Wherever a method is named below, the value is a machine-learned estimate of what it would give, not a calculation or measurement. Some random noise has been added.

Our surrogate HSE06 estimate of the association energy (energy cost of separating the pair) for neutral defects for a pair made of an Au atom occupying a Si lattice site and a vanadium atom occupying a Si lattice site in zinc-blende Si0.5Ge0.5 (F-43m, ordered alloy structure) is about 1.45 eV.
The surrogate HSE06 number for the pair binding energy (neutral pair from neutral constituents, positive = bound) of an Ag–C defect pair (Agᵢ–Cᵢ) in zinc-blende SiGe (an ordered alloy) is 1.0 eV.
In the case of a vacant site bordered by one Bi and two Sn in substitutional positions in diamond-cubic Ge (Fd-3m), the cluster binding energy (isolated neutral vacancy and dopants minus the neutral cluster) from surrogate HSE06 is about 2.99 eV.
For a system consisting of the complex formed by tantalum at an interstitial site and nitrogen at an interstitial site in cubic In₂O₃, the surrogate HSE06 E_b for neutral defects (positive means attraction) is about 4.7 eV.
The surrogate r2SCAN result for the bulk-to-interface transfer energy (dopant energy at the best interface site minus that in the semiconductor) of N on a host lattice site at the boundary between Si (111) and a film of Mo3Ga (remark: an idealized interface) is -2.3 eV.
Modelling RuAl (110) deposited over 11.5 S atoms per square nanometre on B-ended ZrB2 (0001) (aluminium diboride type) (remark: this method has passed no lab check, and failed one on pairs that react) with surrogate r2SCAN+rVV10, one finds that the work of separation (relaxed, with the impurity staying on whichever surface gives the lower energy) is 0.93 J m⁻².
The entry for one Ga atom in place of a host Ge atom at the buried interface of Ga (α-gallium)-covered Ge (001) (remark: an idealized interface) records the surrogate r2SCAN segregation energy (best interface site versus semiconductor bulk, negative values favour pile-up) as 0.14 eV.
We report the surrogate r2SCAN interfacial segregation energy (energy at the preferred interface site, taking the semiconductor interior as zero) for Ge substituting for Si at the a-Al0.6Nd0.4O1.5/Si (001) interface (remark: an idealized interface; a learned potential made the glass) as 0.1 eV.
The surrogate r2SCAN value of the relaxed film-substrate work of separation for W2B (101) (CuAl2 type) covered first with 12.8 atoms/nm² of Mg and then with Sb (0001) (remark: not checked against measurements) is 1.22 J m⁻².
For an overlayer of K (110) on Ta2C (01-11) (anti-CdI2 type) with 9.0 atoms of H per square nanometre at the buried interface (remark: not checked against measurements), we find the surrogate r2SCAN impurity-modified work of separation to be about 1.1 J m⁻².
Going by surrogate HSE06, the E_b for neutral defects (isolated defects minus complex) for a vacancy of Si next to Ba on Si's site in diamond cubic Si (Fd-3m) should be 3.42 eV.
The E_bind for neutral pair from neutral constituents (energy cost of separating the pair) obtained with surrogate HSE06 for Bi on Ge's site next to interstitial B in zinc-blende SiGe (F-43m, an ordered alloy) is 0.51 eV.
Entry for Pd2Si (0001) (Fe2P type) coated with Ir (111), with C at 0.56 monolayer coverage at the boundary (remark: not checked against measurements): surrogate r2SCAN work of separation (relaxed separated slabs minus the joined interface, per unit area, with the impurity on its preferred side) = 2.11 J m⁻².
Surrogate HSE06 | $\mathrm{Mn_{Ga}}$-$\mathrm{Zr_{Ga}}$ in CuAu-I ordered InGaAs$_2$ (P$\bar{4}$m2, compositionally ordered alloy) | binding energy of the complex for neutral pair from neutral constituents (positive if bound) | 0.8 eV
In the case of a Mn interstitial defect complexed with a substitutional Br impurity at the O site in ferroelectric orthorhombic hafnium oxide, the E_bind for neutral pair from neutral constituents (energy cost of separating the pair) from surrogate HSE06 is -0.15 eV.
The complex binding energy (neutral pair from neutral constituents, positive = bound) obtained with surrogate HSE06 for a defect pair of Sb substituting for O and Pd substituting for Ti in rutile TiO<sub>2</sub> (P4<sub>2</sub>/mnm) is about 3.4 eV.
For the Pd2Ge/Si (111) heterointerface hosting one B atom in place of a host Si atom (remark: an idealized interface), the bulk-to-interface segregation energy expected from surrogate r2SCAN is -0.3 eV.
